Crystal, Symmetry, Functional, Work function [eV]
(101)-oriented ZrCuP surface, #62, ML-DFT (r2SCAN), 3.98
(20-21)-oriented Y6RuBi2 surface, #189, ML-r2SCAN+rVV10, 3.20